Surrogate-model predictions

monoclinic Ga2O3, interstitial O paired with the Cr interstitial at nearest-neighbour distance by ML-predicted HSE06 (remark: shallow levels aren't counted) -> +1/0 charge-state transition energy above the VBM 2.77 eV
4H-SiC, F_C substitution beside a Cl_C substitution by ML-predicted HSE06 (remark: shallow levels aren't counted) -> transition level for 0/-1 relative to the VBM 2.91 eV
baddeleyite (ZrO2), Cl_O-Co_i pair by ML-HSE06 (remark: shallow levels aren't counted) -> transition level above valence band (+4/+3) 1.09 eV
anatase TiO2 (I41/amd), nearest-neighbor pair of an extra, interstitial Li atom and P at a Ti site by surrogate HSE06 (remark: shallow levels aren't counted) -> (+2/0) level measured from the valence band maximum 3.51 eV
monoclinic HfO2 (P21/c), Ti on Hf's site next to interstitial vanadium (V, which isn't a vacancy) by ML-DFT-HSE06 (remark: shallow levels aren't counted) -> (−1/−2) level relative to the valence band maximum 5.16 eV
α-Al2O3, Mg_Al-Li_i pair by ML-HSE06 (remark: shallow levels aren't counted) -> +2/+1 thermodynamic level (from VBM) 0.06 eV
hafnon (HfSiO4), sodium in place of one silicon atom beside a sodium atom occupying a hafnium site by estimated HSE06 (remark: shallow levels aren't counted) -> location of ε(+1/0) above the valence band edge 0.71 eV
wurtzite GaN (P63mc), Na_Ga-Si_Ga pair by ML-HSE06 (remark: shallow levels aren't counted) -> +1/0 level, VBM-referenced 0.25 eV
C (Fd-3m), 1NN complex of H occupying one C site with substitutional In on the C site by surrogate HSE06 (remark: shallow levels aren't counted) -> transition level for 0/-1 relative to the VBM 1.57 eV
β-Si3N4, first-neighbour pair formed by In at a site normally held by Si and one Si atom in place of a host N atom by ML-predicted HSE06 (remark: shallow levels aren't counted) -> (+4/+3) level measured from the valence band maximum 0.51 eV
rutile SnO2 (P42/mnm), Ca atom occupying a Sn site next to P on the Sn site by ML-estimated HSE06 (remark: shallow levels aren't counted) -> transition level above valence band (+2/+1) 0.06 eV
BN (F-43m), substitutional In on the B site directly beside an extra Na atom between lattice sites by ML-predicted HSE06 (remark: shallow levels aren't counted) -> 0/-1 ionization level above the VBM 5.59 eV
HfZrO4 (Pc), Na at a site normally held by Hf as a nearest neighbour of Na occupying one Hf site, an ordered alloy by surrogate HSE06 (remark: shallow levels aren't counted) -> transition level above valence band (-2/-4) 1.93 eV
cuprite Cu2O, As_O substitutional defect and the As-on-O substitution side by side by surrogate HSE06 (remark: shallow levels aren't counted) -> (0/-1) level measured from the valence band maximum 1.37 eV
low quartz (SiO2), Nb on the Si sublattice directly beside Na substituting for Si by ML-HSE06 (remark: shallow levels aren't counted) -> ε(-1/-2) referenced to the valence band edge 3.32 eV
bixbyite In2O3 (Ia-3), Sr replacing an In atom paired with a Na_i interstitial by estimated HSE06 (remark: shallow levels aren't counted) -> +1/0 thermodynamic level (from VBM) 0.35 eV